# Machine-learning estimates for materials that may not exist (not first-principles results)

Task: estimate the ML-DFT (r2SCAN) result for NiZn2Al(111) surface [I4/mcm].
Answer: NH3 adsorption energy (r2SCAN) -0.85 eV

Q: What does ML-hybrid DFT (HSE06) give for KRb4NaTi2O7 [C2/c]?
A: The estimated band gap E_g is 5.11 eV.